{"formula": "Mn1 O4 V2", "sg": "Pmmm", "xc": "ML-r2SCAN meta-GGA", "effective mass of holes [m0]": 4.6}
{"formula": "La1 O6 Si1 Ta1", "sg": "P312", "xc": "ML-PBE0", "static dielectric constant": 22.4}
{"formula": "Cu1 Sc1 Sn1", "sg": "P6₃mc", "case": "(11-20) surface plane", "xc": "ML-RPBE", "energy of hydrogen adsorption with the revised Perdew–Burke–Ernzerhof (RPBE) functional [eV]": -0.68}
{"formula": "sodium ditungstate", "sg": "Cmc2₁", "xc": "ML-r2SCAN+rVV10", "modulus of elasticity in shear [GPa]": 53}
{"formula": "Co1 Fe5 Mn1 V1", "sg": "C2/m", "xc": "ML-r2SCAN meta-GGA", "bulk modulus [GPa]": 157}
{"formula": "Np1 O8 Pu3 Rb4", "sg": "R-3m", "case": "cobalt at an interstitial site", "xc": "an ML model of the study of a defect (r2SCAN, against HSE06's band edges)", "remark": "further charges may be stable", "ΔE_f of the defect at midgap under optimal growth conditions for its formation [eV]": 2.64}
{"formula": "BaThInP3", "sg": "Cmmm", "case": "In on Th's site", "xc": "ML-DD-RSH-CAM", "remark": "further charges may be stable", "donor level (0/+1) above E_v [eV]": 0.30}
{"formula": "O1 S1 Zn2", "sg": "I-42d", "case": "aluminum substituting for zinc", "xc": "ML-r2SCAN with HSE06 band edges", "remark": "further charges may be stable", "donor level (0/+1) above E_v [eV]": 2.54}
{"formula": "PdIrGa2", "sg": "Fm-3m", "xc": "ML-r2SCAN meta-GGA", "modulus of elasticity in shear [GPa]": 27.7}
{"formula": "P63mc CdSe(10-10) on P-3m1 Nd2O3(0001)", "xc": "ML-r2SCAN+rVV10 with HSE06 band edges", "remark": "4f levels left out", "valence-band edge of CdSe above that of Nd₂O₃ [eV]": 1.16}
{"formula": "Cl2 F12 Sr7", "sg": "P-6", "xc": "ML-r2SCAN meta-GGA", "electron effective mass m* [m0]": 0.58}
{"formula": "Ac1 Cu1 O6 Sc1 Ti1", "sg": "P-1", "xc": "ML-r2SCAN+U, with HSE06's ε∞", "static dielectric constant": 30.3}